Machine-learning estimates for materials that may not exist

compound & space group & system & functional & remark & result \\
\hline
Ta4ErNa9O16 & R3m & substitutional Fe impurity at the Ta site (FeTa) & ML-HSE06 hybrid DFT & further charges may be stable; 4f levels left out & E(-1/0) - E_VBM 1.5 eV \\
(010) CaSiN2 surface & Cmce & - & ML-r2SCAN meta-GGA & - & NH3 adsorption energy (r2SCAN) -0.8 eV \\
RhBa2O5 & Pnma & - & ML-r2SCAN meta-GGA & - & static relative permittivity 25 \\
NbK6P3O & P213 & - & ML-r²SCAN+rVV10 & - & formation energy from the elements -0.9 eV/atom \\
amorphous Hf90Al10 oxynitride with 55% N & - & - & ML-r²SCAN+rVV10 & a learned potential made the glass & E_form -2.6 eV/atom \\
Ga2Ag2TeS3 & C2 & substitutional Sn impurity at the Ga site (SnGa) & an ML model of the study of a defect (r²SCAN, against HSE06's band edges) & further charges may be stable & defect formation energy at mid-gap under the most favorable growth conditions 0.5 eV \\
InF3 & R-3c & - & ML-r2SCAN meta-GGA & - & G 22 GPa \\
Ga4Sm3LaO12 & Pm & - & ML-DD-r²SCANH & 4f levels left out & estimated bandgap energy 6.6 eV \\
GaNi2Bi3La3 & P-62m & - & ML-DFT (PBEsol) & - & formation energy from the elements -0.6 eV/atom \\
OsPdS4 & P21/c & - & ML-r²SCAN+rVV10 & - & formation energy from the elements -0.4 eV/atom \\
amorphous W51Mg36K13 oxide & - & - & ML-r²SCAN with HSE06's shift & a learned potential made the glass; this method failed a lab check & estimated Tauc optical gap 4.5 eV \\
CuS2 & C2/m & (131) surface & ML-r²SCAN+D4 & - & E_surf 0.3 J m-2 \\